Estimated by a model fitted to DFT

formula	symmetry	case	theory	remark	result
bixbyite In2O3	-	manganese replacing indium complexed with tungsten replacing indium	estimated HSE06	shallow levels aren't counted	(4+/3+) CTL above the VBM 0.46 eV
bulk 2H-MoS2	-	hydrogen diffusing interstitially, singly negative	ML-HSE06	-	migration barrier 1.09 eV
rhombohedral AlLaO3	-	sulfur replacing oxygen complexed with a fluorine interstitial defect	ML-predicted HSE06	shallow levels aren't counted	(+/-) CTL above the VBM 2.07 eV
theta-Al2O3	C2/m	hafnium replacing aluminum complexed with phosphorus replacing aluminum	ML-predicted HSE06	-	association energy for E_F at the VBM (positive = bound) -0.83 eV
diamond-cubic Ge	-	chlorine at a substitutional site complexed with gallium at a substitutional site	estimated HSE06	shallow levels aren't counted	(+/0) CTL above the VBM 0.49 eV
ordered Hf0.5Zr0.5O2	Pc	beryllium replacing zirconium complexed with strontium replacing hafnium, an ordered alloy	estimated HSE06	shallow levels aren't counted	(2-/4-) CTL below the CBM 3.46 eV
rutile GeO2	-	arsenic replacing germanium complexed with tin replacing germanium	estimated HSE06	-	association energy for As_Ge (q = -1) + Sn_Ge (q = 0) → (As_Ge–Sn_Ge) (q = -1) (positive = bound) 0.01 eV
tetragonal ZrO2	-	vacancy-mediated magnesium diffusion on the zirconium sublattice, net charge -6	ML-HSE06	-	migration barrier 2.65 eV
alpha-quartz SiO2	P3_221	carbon replacing silicon complexed with iron replacing silicon	surrogate HSE06	-	association energy for C_Si (q = 0) + Fe_Si (q = -1) → (C_Si–Fe_Si) (q = -1) (positive = bound) 0.51 eV
monoclinic HfO2	P21/c	Re on Hf's site next to S on O's site	surrogate HSE06	shallow levels aren't counted	(5+/3+) CTL above the VBM 1.23 eV
beta-Ga2O3	C2/m	yttrium replacing gallium complexed with the gallium vacancy	ML-HSE06	-	association energy for Y_Ga (q = 0) + V_Ga (q = -3) → (Y_Ga–V_Ga) (q = -3) (positive = bound) 0.44 eV
cubic BAs	F-43m	silver replacing boron complexed with manganese replacing boron	ML-estimated HSE06	-	association energy for Ag_B (q = 0) + Mn_B (q = 0) → (Ag_B–Mn_B) (q = 0) (positive = bound) 0.38 eV